Values estimated by a neural network for known or invented materials:

[ML-r2SCAN+rVV10] In2SrBaSe5 [R3m, rhombohedral], temperature: 300: isotropic average of the lattice thermal conductivity tensor at 300 K without isotopic disorder (phonon Boltzmann equation, r2SCAN meta-GGA) = 1.06 W/mK
[ML-DFT (r2SCAN)] Sb3AsS6 [Pmc21, orthorhombic], T/K = 300: isotopically pure lattice thermal conductivity = 1.06 W/mK